Values estimated by a neural network for possibly hypothetical materials

Crystal  Symmetry  Method  Remark  Result
ordered Na0.25Li2.75P (10-10) surface  No. 156  ML-r2SCAN+rVV10  -  IP 2.94 eV
MnAg2Au6  C2/m  ML-r2SCAN  -  estimated E_g 0.00 eV
glassy Si–As–Te (8 at.% Si, 18 at.% As and 74 at.% Te)  -  ML-r2SCAN+D3  a learned potential made the glass  estimated band gap excluding tail states 0.99 eV
β-(InxGa1−x)2O3 (x = 0.25)/β-(AlxGa1−x)2O3 (x = 0.125), coherently strained to (−201)-oriented β-Ga2O3  -  an ML model of a dielectric-dependent hybrid + SOC  this method failed a lab check  E_c(second layer) - E_c(first layer) 0.35 eV
XeIF7(110) [I4/m] on top of CuAlS2(110) [I-42d], fit 3  -  ML-r2SCAN+rVV10  this method failed a lab check  work of separation per unit area 0.99 J m-2
MnMgWO6 (0 0 1) surface  No. 18  ML-r2SCAN+U+rVV10  -  IP 7.64 eV
ML BiOI/Ni(111)  -  ML-r2SCAN+rVV10 with HSE06 band edges  this method failed a lab check  barrier height Φ_Bn -0.56 eV
RbK2Cu3P2  No. 166  ML-r2SCAN  -  electron effective mass 0.37 m₀